Surrogate-model predictions for materials that may not exist (not first-principles results):

Crystal; Symmetry; System; Functional; Remark; Result
LaTe/GaSb(110) Schottky contact; -; -; ML-r²SCAN with HSE06 band edges; this method failed a lab check; Ec − EF at the interface 0.41 eV
InP/In₀.₃₁₂₅Al₀.₆₈₇₅As₀.₈₇₅P₀.₁₂₅ heterojunction, (001) orientation, at the in-plane lattice constant of InP; -; -; ML-HSE06 + spin-orbit coupling; this method failed a lab check; valence band lineup (InP measured from In₀.₃₁₂₅Al₀.₆₈₇₅As₀.₈₇₅P₀.₁₂₅) -0.14 eV
single-layer ZrSe₂ supported on TaN(100); -; -; ML-r²SCAN+rVV10; -; unrelaxed separation energy per unit area 1.69 J/m2
amorphous magnesium tantalum yttrium oxynitride (Mg₀.₅₄Ta₀.₂₈Y₀.₁₈O₀.₇₅₅N₀.₅₀₃); -; -; ML-r²SCAN; a learned potential made the glass; E_form -2.26 eV/atom
LaAlₓSc₁₋ₓO₃ (x = 0.25)/KTaO₃ heterojunction, (001) orientation, at the in-plane lattice constant of Ba₀.₅Sr₀.₅TiO₃; -; -; an ML model of a dielectric-dependent hybrid + spin-orbit coupling; this method failed a lab check; valence band lineup (LaAl₀.₂₅Sc₀.₇₅O₃ measured from KTaO₃) 0.16 eV
Pd₃Be/a-HfO₂ gate stack; -; -; ML-r²SCAN; a learned potential made the glass; unrelaxed interfacial separation energy per unit area 1.67 J/m2
orthorhombic Mg₄VWO₇; Cmcm, No. 63; -; ML-r²SCAN; -; heat of formation -2.63 eV/atom
monolayer Bi2Te3 on VSe2; -; -; ML-r²SCAN+rVV10; -; unrelaxed separation energy per unit area 0.27 J/m2
orthorhombic HfTi₃Se; Pnma, No. 62; -; ML-GW (G0W0@HSE06); -; predicted energy gap 0.36 eV
Ni(111) on ZrSi2(001) (C49 structure); -; -; ML-r²SCAN+rVV10; this method failed a lab check; work of separation 4.05 J/m2
hexagonal Hf(101̄1)/monoclinic HfSe₃(001) interface; -; -; ML-r²SCAN+rVV10; this method failed a lab check; work of separation 2.92 J/m2
triclinic LiAg₅Cs₄; P1̄, No. 2; (010) face; ML-r²SCAN; -; vacuum work function 1.79 eV